# Surrogate-model predictions for possibly hypothetical materials (not first-principles results)

At the ML-r2SCAN level, 73.9B₂O₃-26.1TiO₂ glass (mol%) (remark: a learned potential made the glass) shows an ε(0) of 4.93.
According to ML-r2SCAN, Ge₁₇Se₄₇Te₃₆ glass (remark: a learned potential made the glass) has an ε(0) of 15.1.